Estimated by a model fitted to DFT

formula  functional  remark  work of separation [J/m^2]
orthorhombic CaTi2O4(001)/β-Lu2Si2O7(110)  estimated r2SCAN+rVV10  this method failed a lab check: work of separation  1.77
tetragonal Ta2Ni(110)/cubic LuPd(110)  estimated r2SCAN+rVV10  -  3.47
P63/mmc NiSb(10-11) on Pm-3m RuAl(100)  estimated r2SCAN+rVV10  -  3.95
tetragonal PdHg(101)/tetragonal Ta2B(211)  estimated r2SCAN+rVV10  -  3.08
P4/nmm ZrSiSe(001) on I-42d AgGaTe2(110)  estimated r2SCAN+rVV10  this method failed a lab check: work of separation  0.22
Fm-3m Al(111) on P-6m2 ZrTe(10-10)  estimated r2SCAN+rVV10  -  0.58
tetragonal ZnGeP2(110)/cubic MgS(100)  estimated r2SCAN+rVV10  -  0.52
tetragonal MoO2(101)/δ-Ni2Si(001)  estimated r2SCAN+rVV10  -  2.55
antiperovskite Ti3AlN(111)/antifluorite Na2Te(110)  estimated r2SCAN+rVV10  this method failed a lab check: work of separation  1.02
cubic LiZn(111)/rhombohedral RbNdSe2(0001)  estimated r2SCAN+rVV10  this method failed a lab check: work of separation  0.49
R-3m As(0001) on P63/mmc Zr(0001)  estimated r2SCAN+rVV10  -  1.99
P4/nmm LaSF(001) on C2/c Li3TaO4(001)  estimated r2SCAN+rVV10  -  0.92
orthorhombic FeB(210)/cubic Ir(100)  estimated r2SCAN+rVV10  -  4.9
orthorhombic NiGe(101)/SiO2(100) (P43212)  estimated r2SCAN+rVV10  this method failed a lab check: work of separation  2.2
rhombohedral GeSb2Te4(0001)/zinc-blende ZnTe(110)  estimated r2SCAN+rVV10  -  0.2
L12 CuAu3(110)/tetragonal TaO2(100)  estimated r2SCAN+rVV10  -  0.99
Cmcm YSi(111) on Cmcm Pd3Te2(010)  estimated r2SCAN+rVV10  -  2.32
Immm RbO(011) on P21/c HfO2(11-1)  estimated r2SCAN+rVV10  -  0.4
hexagonal FeSn(20-21)/orthorhombic Ru5Si3(010)  estimated r2SCAN+rVV10  -  2.79
rock-salt InTe(100)/tetragonal ZnGa2Te4(100)  estimated r2SCAN+rVV10  this method failed a lab check: work of separation  0.39
tetragonal CrO2(100)/fcc Rh(110)  estimated r2SCAN+rVV10  -  2.21
orthorhombic Mo2C(010)/CsCl-type LiTl(100)  estimated r2SCAN+rVV10  -  2.46
Pm-3m FeCo(110) on R-3m Pt2Te3(0001)  estimated r2SCAN+rVV10  -  1.66
orthorhombic NbB(010)/orthorhombic Ni3B(001)  estimated r2SCAN+rVV10  -  5.37